Values estimated by a neural network for possibly hypothetical materials (not calculations):

Q: What does ML-r²SCAN+U shifted to the HSE06 gap give for IrCO3 [R-3c]?
A: The refractive index in the long-wavelength limit is 2.37.

Q: What does ML-r²SCAN+rVV10 shifted to the HSE06 gap give for Ca3ScP3 [Pnma]?
A: The refractive index in the long-wavelength limit is 2.79.